ML estimates for possibly hypothetical materials (not first-principles results):

Calculations on Tc<sub>2</sub>Ti<sub>2</sub>Sc<sub>2</sub>Te<sub>3</sub>Se<sub>2</sub> [Pmn2<sub>1</sub>, no. 31] with ML-DFT-HSE06 yield an estimated band gap E<sub>g</sub> of 0.05 eV.